According to ML-r2SCAN+rVV10, trigonal Tl₁₅La₅As₄P₁₂S₄ (P3m1, trigonal) (remark: without LO-TO splitting) has a top zone-centre optical mode of 390 cm^-1.